Approximate values: calculated results with some random noise added.

The value we adopt for the approximate r²SCAN (VASP, unrelaxed, k points: 3) segregation energy relative to the bulk of Si-site P at the junction of amorphous Ti$_{0.50}$(Si,Ge)0.50 with Si$_{0.5}$Ge$_{0.5}$ (wide sample no. 10, plane 3, site no. 1, local environment: 1 Ge, 3 Si) is -0.92 eV.
The short answer is that the approximate r²SCAN (VASP, relaxed) segregation energy relative to the bulk for B_Si at the a-Ti$_{0.50}$Si$_{0.50}$/Si contact (plane 2, site 1, 4 Si neighbours, sample 23) is -0.6 eV.
Note that the approximate HSE06 + spin-orbit coupling segregation energy relative to the bulk for B-doped a-Hf$_{0.50}$Si$_{0.50}$/Si contact sample 3 (dopant on Si site 2, layer 1, coordination: 3 Hf + 3 Si) is -1.27 eV.
For the segregation energy relative to the bulk of As_Ge on the film side of the a-Ti$_{0.50}$Ge$_{0.50}$/Ge contact (sample 2, site 12, coordinated by 7 Ti), approximate HSE06 + spin-orbit coupling yields about -1.54 eV.
For the Al impurity occupying Si site 1 in the amorphous Ti$_{0.50}$Si$_{0.50}$ contact film on Si (sample 3, neighbouring atoms: 4 Ti and 3 Si), we find the approximate HSE06 + spin-orbit coupling segregation energy relative to the bulk to be about -1.53 eV.
At the approximate r²SCAN (VASP, relaxed) level, the segregation energy relative to the bulk for substitutional B on Ge site 3 of plane 5, with 1 Ge and 3 Si nearest neighbors, in sample 4 of an amorphous Ti$_{0.33}$(Si,Ge)0.67 contact to Si$_{0.5}$Ge$_{0.5}$ is about -0.19 eV.
In the approximate HSE06 + spin-orbit coupling description of As-doped a-Pt$_{0.50}$Si$_{0.50}$/Si contact sample 2 (dopant on Si site 1, layer 1, coordination: 2 Pt + 2 Si), the segregation energy relative to the bulk is -0.7 eV.
Within approximate HSE06 + spin-orbit coupling, the segregation energy relative to the bulk for P_Si at film site 1 (coordinated by 3 Ti and 3 Si) of the a-Ti$_{0.50}$(Si,Ge)0.50/Si$_{0.5}$Ge$_{0.5}$ contact (sample 14) comes to -1.10 eV.
System: the P impurity occupying Si site 1 in the amorphous Ti$_{0.50}$Si$_{0.50}$ contact film on Si (sample 7, neighbouring atoms: 3 Ti and 2 Si); functional: approximate r²SCAN (VASP, relaxed); segregation energy relative to the bulk: -0.93 eV.
For the segregation energy relative to the bulk for Ga_Si at the a-Ti$_{0.50}$(Si,Ge)0.50/Si$_{0.5}$Ge$_{0.5}$ contact (sample 17, plane 4, site 1, neighbours: 2 Ge, 2 Si), the approximate HSE06 + spin-orbit coupling value is about -0.85 eV.
Approximate r²SCAN (VASP, relaxed, force limit: 0.01) | Ga_Si at the a-Ti$_{0.33}$(Si,Ge)0.67/Si$_{0.5}$Ge$_{0.5}$ contact (sample 3, plane 1, site 1, neighbours: 1 Ge, 3 Si) | segregation energy relative to the bulk | -0.1 eV
